Output of a DFT surrogate for materials that may not exist

Calculations on monoclinic K₂UZrP₄ (space group P2/m) with ML-r2SCAN shifted to the HSE06 gap yield a direct optical absorption coefficient α at λ = 589 nm of 30.5 per μm.
Calculations on hexagonal Ba₆MnN₅ (space group P6₃/mcm) with ML-r2SCAN shifted to the HSE06 gap yield a direct optical absorption coefficient α at λ = 589 nm of 11.2 per μm.
With ML-r2SCAN+U shifted to the HSE06 gap, we obtain for monoclinic Na₂Co₂SiP₂CO₁₂ (space group Pc) a direct optical absorption coefficient α at λ = 589 nm of 0.0 per μm.
With ML-r2SCAN shifted to the HSE06 gap+SOC, we obtain for trigonal LuAgTe₂ (space group P-3m1) a direct optical absorption coefficient α at λ = 589 nm of 15.5 per μm.
Calculations on monoclinic BiMgSe₂Cl (space group C2/m) with ML-r2SCAN shifted to the HSE06 gap yield a direct optical absorption coefficient α at λ = 589 nm of 0.0 per μm.
With ML-r2SCAN+rVV10 shifted to the HSE06 gap, we obtain for triclinic Cs₆Al₆C₂N₁₂O₁₇ (space group P-1) a direct optical absorption coefficient α at λ = 589 nm of 0.0 per μm.
Calculations on monoclinic Sr₃MoN₄ (space group C2/c) with ML-r2SCAN shifted to the HSE06 gap yield a direct optical absorption coefficient α at λ = 589 nm of 0.0 per μm.
With ML-r2SCAN shifted to the HSE06 gap, we obtain for NaCu2SbS4 (space group I-42m) a direct optical absorption coefficient α at λ = 589 nm of 17.5 per μm.
Calculations on orthorhombic NaCaSbTe₃ (space group Imm2) with ML-r2SCAN+rVV10 shifted to the HSE06 gap yield a direct optical absorption coefficient α at λ = 589 nm of 37.6 per μm.
With ML-r2SCAN shifted to the HSE06 gap, we obtain for rhombohedral YIn₂ScO₆ (space group R3) a direct optical absorption coefficient α at λ = 589 nm of 0.0 per μm.
Calculations on NiGeWO6 (space group P-31c) with ML-r2SCAN+U shifted to the HSE06 gap yield a direct optical absorption coefficient α at λ = 589 nm of 0.0 per μm.
With ML-r2SCAN shifted to the HSE06 gap, we obtain for orthorhombic TlGeF₅ (space group Pmmn) a direct optical absorption coefficient α at λ = 589 nm of 0.0 per μm.